Estimates, from a fitted model

Columns: ML-estimated bandgap [eV]; ML-estimated melting point T_m [K]; ML-estimated heat of formation [eV atom⁻¹]; ML-estimated Debye temperature [K]
Ba3InB3Se9, 2.40, 1135, -1.1, 180
Na4Be3O5, 4.89, 1396, -2.4, 610
MgMnGd2S6, 1.71, 1512, -1.8, 290
Mn2SeS, 2.92, 1597, -0.9, 230
tetragonal Cu2ZnSn0.86Si0.14S4 (I-4, tetragonal), 1.64, 1289, -0.61, 310
CsLiSe, 3.23, 1061, -1.4, 190
Mn0.6Zn0.4SiN2, 3.70, 1857, -1.0, 700
HgGe2TeS4, 2.07, 830, -0.33, 180
Gd3Te2NO, 1.67, 1882, -2.3, 220
Al2Zn0.1Cd0.9S4, 3.91, 1483, -1.2, 320
Rb0.96K0.04SmGeS4, 3.13, 1280, -1.5, 210
Sb0.1Bi0.9SeI, 1.33, 801, -0.35, 130
Na2CdPb2S6, 1.86, 837, -0.64, 180
Pa-3 Ge0.1C0.9O2, 7.23, 412, -1.5, 260
MnHf(BO3)2, 4.67, 1690, -2.9, 540
Zn(YO3)2, 4.61, 1727, -2.6, 460